Approximate values from a learned model for real and hypothetical materials

We ran ML-r2SCAN on tetragonal YBe<sub>5</sub>Ni<sub>4</sub> (P4/mmm) and found that its interband part of Im ε(ω) at a photon energy of 1.5 eV is 21. When tetragonal Al<sub>4</sub>ZrPt<sub>5</sub> (P4/mmm) is calculated with ML-r2SCAN, the interband part of Im ε(ω) at a photon energy of 1.5 eV is 15. When orthorhombic ZrSnSe<sub>4</sub> (Pmn2<sub>1</sub>) is calculated with ML-r2SCAN, the interband part of Im ε(ω) at a photon energy of 1.5 eV is 7. We ran ML-r2SCAN on monoclinic La<sub>2</sub>BC (C2/m) and found that its interband part of Im ε(ω) at a photon energy of 1.5 eV is 12.